## Al2BiSb [P2]
ML-hybrid DFT (HSE06) results
predicted band gap including spin-orbit coupling: 0.92 eV

## Y4ScCu5 [P4/mmm]
ML-DFT (r2SCAN) results
total magnetic moment per atom: 0.001 Bohr magnetons per atom

## Mg12V7MoO32 [P1]
ML-DFT (r2SCAN) results
saturation magnetization: 0.028 T

## K4PuO4 [C2/m]
ML-hybrid DFT (HSE06) results
predicted minimum direct band gap with spin-orbit coupling: 2.50 eV

## Ca2NbBTeCO12 [P21/c]
ML-DFT (r2SCAN) results
Fröhlich polaron constant α of conduction electrons: 6.7

## YAgSe2 [P212121]
ML-DFT (r2SCAN) results
largest phonon frequency in the Brillouin zone: 226 cm⁻¹

## AuInGa [Cmcm]
ML-DFT (r2SCAN) results
cell volume per atom: 20.9 Å^3/atom

## C6H2N6O2 [P21/c]
ML-DFT (r2SCAN) results
hole Fröhlich coupling constant: 3.6

## Na9CaTh2TaP8 [Cc]
ML-DFT (r2SCAN) results
predicted smallest direct gap: 1.66 eV

## FeCo12Ni3Sn6Ge2 [P-62m]
ML-DFT (r2SCAN) results
remark: probably metallic, and in good metals electrons carry most of the heat
κ_min: 0.99 W/(m K)

## Na3CaMg2H9 [Immm]
ML-DFT (r2SCAN) results
cohesive energy: 2.31 eV/atom

## ZrCrTe2 [P-3m1]
ML-DFT (r2SCAN) results
C33: 116 GPa